Machine-learning estimates, not calculations

Task: estimate the ML-predicted HSE result for a Hf–vacancy defect pair (Hf$_{\mathrm{Ga}}$–V$_{\mathrm{N}}$) in wurtzite GaN.
Answer: E$_b$ (positive means attraction) for neutral defects 1.17 eV

Q: What does estimated HSE give for a Be–Na defect pair (Be$_{\mathrm{Hf}}$–Na$_{\mathrm{i}}$) in monoclinic HfO$_2$?
A: The E$_b$ (positive means attraction) for (Be$_{\mathrm{Hf}}$-Na$_{\mathrm{i}}$)$^{•}$ from Be$_{\mathrm{Hf}}^{×}$ + Na$_{\mathrm{i}}^{•}$ is 1.25 eV.

Q: What does ML-HSE give for a Pd–C defect pair (Pd$_{\mathrm{Si}}$–C$_{\mathrm{i}}$) in diamond cubic Si in Fd$\bar{3}$m, cubic?
A: The E$_b$ (positive means attraction) for (Pd$_{\mathrm{Si}}$-C$_{\mathrm{i}}$)$^{×}$ from Pd$_{\mathrm{Si}}^{×}$ + C$_{\mathrm{i}}^{×}$ is 1.6 eV.

Q: What does surrogate HSE give for a Ba–Cl defect pair (Ba$_{\mathrm{Zr}}$–Cl$_{\mathrm{O}}$) in monoclinic O$_2$Zr?
A: The E$_b$ (positive means attraction) for neutral defects is 4.01 eV.